Machine-learning estimates, not calculations

According to estimated HSE06, C on O's site next to interstitial Mn in bixbyite In2O3 (remark: shallow levels aren't counted) has a +5/+4 charge-state transition energy above the VBM of 1.44 eV.
According to ML-HSE06, F at an interstitial site paired with C on the Sn sublattice at nearest-neighbour distance in rutile SnO2 (remark: shallow levels aren't counted) has a thermodynamic charge transition level (0/-1) from the valence band of 1.65 eV.
According to surrogate HSE06, P on O's site next to interstitial F in α-quartz SiO2 (remark: shallow levels aren't counted) has a position of the +1/0 level above the VBM of 2.87 eV.
According to estimated HSE06, the 1NN complex of a single Cu atom replacing Al with Ga on the Al sublattice in corundum (Al2O3) (remark: shallow levels aren't counted) has a transition level above valence band (+1/0) of 0.61 eV.
According to ML-HSE06, P on Al's site next to interstitial Co in w-AlN (remark: shallow levels aren't counted) has a thermodynamic charge transition level (+1/0) from the valence band of 4.12 eV.
According to ML-estimated HSE06, N on S's site next to Ti on Zn's site in cubic ZnS (remark: shallow levels aren't counted) has a position of the +1/0 level above the VBM of 1.95 eV.
At the ML-estimated HSE06 level, the nearest-neighbour pair of Na on the Ga sublattice and a single Si atom replacing O in monoclinic Ga2O3 (remark: shallow levels aren't counted) shows a ε(-1/-2) referenced to the valence band edge of 3.6 eV.
According to estimated HSE06, a complex of a La_Ga substitution and sodium at a zinc site in InGaZnO4 (P2/m) (an ordered alloy) (remark: shallow levels aren't counted) has a ε(0/-1) above the valence band maximum of 0.66 eV.
At the ML-predicted HSE06 level, the nearest-neighbour pair of Mn on the Ga sublattice and Fe on the Ga sublattice in wurtzite GaN (remark: shallow levels aren't counted) shows a +1/0 ionization level above the VBM of 0.92 eV.
According to estimated HSE06, one Sn atom in place of a host Ti atom and the La-on-Ti substitution side by side in anatase (TiO2) (remark: shallow levels aren't counted) has a transition level above valence band (+2/+1) of 0.67 eV.
According to ML-HSE06, one La atom in place of a host Hf atom and one Be atom in place of a host Hf atom side by side in hafnon (HfSiO4) (remark: shallow levels aren't counted) has a E(0/-1) − E_VBM of 0.9 eV.
According to ML-HSE06, Be on the C site next to N substituting for Si in 4H-SiC (P63mc) (remark: shallow levels aren't counted) has a (+1/0) level measured from the valence band maximum of 0.53 eV.
According to ML-estimated HSE06, an In_Ge substitution next to an extra, interstitial nitrogen atom in diamond-cubic Ge (remark: shallow levels aren't counted) has a thermodynamic 0/-1 level above the valence band of 0.66 eV.
At the estimated HSE06 level, carbon in place of one oxygen atom next to lutetium replacing a hafnium atom in polar orthorhombic HfO2 (Pca21) (remark: shallow levels aren't counted) shows a transition level above valence band (+1/0) of 3.17 eV.
According to estimated HSE06, the Ti_B-H_i complex in bulk hexagonal BN (remark: shallow levels aren't counted) has a E(+1/0) − E_VBM of 1.51 eV.
At the ML-predicted HSE06 level, sodium on the zirconium site beside an Al_Zr substitution in monoclinic ZrO2 (remark: shallow levels aren't counted) shows a transition level above valence band (0/-1) of 0.75 eV.
At the estimated HSE06 level, a nearest-neighbor pair of O replacing a S atom and a Mg_Mo substitution in bulk 2H-MoS2 (remark: shallow levels aren't counted) shows a location of ε(-1/-2) above the valence band edge of 0.63 eV.
According to ML-estimated HSE06, Cu on Mg's site next to Hf on Mg's site in rock-salt MgO (remark: shallow levels aren't counted) has a position of the +1/0 level above the VBM of 5.67 eV.
At the surrogate HSE06 level, As on N's site next to Ca on Si's site in β-Si3N4 (P63/m) (remark: shallow levels aren't counted) shows a +3/+1 level, VBM-referenced of 0.88 eV.
At the ML-predicted HSE06 level, a complex of a F interstitial and interstitial H in diamond (remark: shallow levels aren't counted) shows a -1/-2 charge-state transition energy above the VBM of 5.04 eV.
At the surrogate HSE06 level, Ga on the P site paired with a H atom at an interstitial site in zinc-blende GaP (F-43m) (remark: shallow levels aren't counted) shows a transition level above valence band (+1/0) of 0.47 eV.
At the ML-predicted HSE06 level, Se on As's site next to Ta on Ga's site in zinc-blende GaAs (remark: shallow levels aren't counted) shows a +2/+1 level, VBM-referenced of 0.37 eV.
At the ML-predicted HSE06 level, Cl on O's site next to N on O's site in quartz-type GeO2 (remark: shallow levels aren't counted) shows a ε(+2/+1) − E_V of 0.74 eV.
According to estimated HSE06, a nearest-neighbor pair of S replacing an O atom and substitutional Mo on the Si sublattice in orthorhombic Si2N2O (remark: shallow levels aren't counted) has a thermodynamic charge transition level (-1/-2) from the valence band of 5.85 eV.
According to ML-predicted HSE06, a single H interstitial and Ga substituting for P on neighbouring sites in zinc-blende InP (remark: shallow levels aren't counted) has a thermodynamic 0/-1 level above the valence band of 0.76 eV.
At the ML-estimated HSE06 level, the first-neighbour pair formed by an interstitial Co atom and Ge occupying one Zr site in Hf0.5Zr0.5O2 in hafnia's polar orthorhombic form, with Hf and Zr in alternate (001) planes (remark: shallow levels aren't counted) shows a (-1/-2) level measured from the valence band maximum of 4.46 eV.
According to ML-predicted HSE06, Be at a site normally held by Ge as a nearest neighbour of Pt on the Si sublattice in zinc-blende SiGe (an ordered alloy) (remark: shallow levels aren't counted) has a transition level above valence band (0/-1) of 0.63 eV.
At the ML-predicted HSE06 level, the Ag_W-C_Se complex in 2H-WSe2 (remark: shallow levels aren't counted) shows a ε(-2/-3) − E_V of 1.37 eV.
At the ML-predicted HSE06 level, Y on the Al site next to interstitial Cl in rhombohedral LaAlO3 (remark: shallow levels aren't counted) shows a +2/+1 level relative to the VBM of 0.38 eV.
According to ML-predicted HSE06, the Cd_Sn-Cl_i pair in litharge-type SnO (remark: shallow levels aren't counted) has a transition level above valence band (+1/-1) of 0.19 eV.
According to ML-HSE06, Be at a site normally held by La as a nearest neighbour of a single Ag atom replacing La in A-La2O3 (remark: shallow levels aren't counted) has a E(+1/0) − E_VBM of 1.1 eV.
At the surrogate HSE06 level, Mo on the Ga sublattice immediately neighbouring a single Si atom replacing Sb in zinc-blende GaSb (remark: shallow levels aren't counted) shows a transition level above valence band (0/-1) of 0.6 eV.